Estimates, from a fitted model

For each compound: ML-estimated optical dielectric constant; ML-estimated formation enthalpy [eV per atom]; ML-estimated linear thermal expansion coefficient [×10⁻⁶ K⁻¹]; ML-estimated thermal conductivity k [W/mK]
Ca3MgNb2O9 | 4.19 -3.2 10.1 2.33
CsCdI$_{2}$Br | 3.72 -1.3 30.7 0.306
Ba$_{1.83}$Mg$_{0.4}$Nb$_{1.6}$O$_{6.39}$ | 4.45 -3.2 10.6 1.61
Na2Te0.95W0.05O4 | 2.78 -1.7 22.2 2.78
germanium monoxide | 6.1 -1.4 15.5 6.4
selenium hexafluoride | 1.92 -1.6 35.3 1.47
SnAs2S6 | 7.0 -0.25 18.5 2.24
Y$_{8}$N$_{7}$ | 8.8 -1.9 9.2 12.8